{"formula": "P63/mmc Mo2GaC(0001) on P63/mmc InGaO3(10-12)", "xc": "ML-r2SCAN+rVV10", "remark": "this method failed a lab check", "work of separation W_sep [J/m2]": 2.95}
{"formula": "TlInSe2(110) (I4/mcm)/SrY2O4(100) (Pnma) junction", "xc": "ML-r2SCAN+rVV10", "remark": "this method failed a lab check", "work of separation W_sep [J/m2]": 0.62}
{"formula": "SnO(001) (P4/nmm)/ZrB12(110) (Fm-3m) junction", "xc": "ML-r2SCAN+rVV10", "remark": "this method failed a lab check", "work of separation W_sep [J/m2]": 1.31}
{"formula": "YH2(111) (Fm-3m)/SnO2(100) (P42/mnm) junction, coincidence cell 2", "xc": "ML-r2SCAN+rVV10", "remark": "this method failed a lab check", "work of separation W_sep [J/m2]": 2.99}
{"formula": "AlF3(01-12) (R-3c)/NiAl(110) (Pm-3m) junction", "xc": "ML-r2SCAN+rVV10", "remark": "this method failed a lab check", "work of separation W_sep [J/m2]": 0.64}
{"formula": "Rb2PtS2(011) (Immm)/KO(110) (Cmce) junction", "xc": "ML-r2SCAN+rVV10", "remark": "this method failed a lab check", "work of separation W_sep [J/m2]": 0.43}
{"formula": "BaNb2O6(010) (C2221)/InAs(110) (F-43m) junction", "xc": "ML-r2SCAN+rVV10", "remark": "this method failed a lab check", "work of separation W_sep [J/m2]": 0.48}
{"formula": "Pm-3m ScF3(110) on P2/c ScTaO4(010), fit 3", "xc": "ML-r2SCAN+rVV10", "remark": "this method failed a lab check", "work of separation W_sep [J/m2]": 1.28}
{"formula": "P4/mbm Hf3Si2(100) on Ia-3 In2O3(100)", "xc": "ML-r2SCAN+rVV10", "remark": "this method failed a lab check", "work of separation W_sep [J/m2]": 4.00}
{"formula": "LaRu2(111) (Fd-3m)/BaF2(111) (Fm-3m) junction", "xc": "ML-r2SCAN+rVV10", "remark": "this method failed a lab check", "work of separation W_sep [J/m2]": 0.71}
{"formula": "I4/mmm MoSi2(101) on Fm-3m Ag(111)", "xc": "ML-r2SCAN+rVV10", "remark": "this method failed a lab check", "work of separation W_sep [J/m2]": 2.39}
{"formula": "MoP(0001) (P-6m2)/TlCl(110) (Pm-3m) junction, coincidence cell 3", "xc": "ML-r2SCAN+rVV10", "remark": "this method failed a lab check", "work of separation W_sep [J/m2]": 1.58}
{"formula": "Nb6C5(021) (C2/m)/BaTiO3(100) (Amm2) junction", "xc": "ML-r2SCAN+rVV10", "remark": "this method failed a lab check", "work of separation W_sep [J/m2]": 2.33}
{"formula": "TmAu(100) (Pm-3m)/Cu(110) (Fm-3m) junction, coincidence cell 4", "xc": "ML-r2SCAN+rVV10", "remark": "this method failed a lab check", "work of separation W_sep [J/m2]": 3.17}
{"formula": "Al(100) (Fm-3m)/Ga2AsSb(100) (P-4m2) [zincblende (110)] junction", "xc": "ML-r2SCAN+rVV10", "remark": "this method failed a lab check", "work of separation W_sep [J/m2]": 1.08}
{"formula": "HgCdTe2(100) (P-4m2) [zincblende (110)]/ZrCoBi(110) (F-43m) junction", "xc": "ML-r2SCAN+rVV10", "remark": "this method failed a lab check", "work of separation W_sep [J/m2]": 1.65}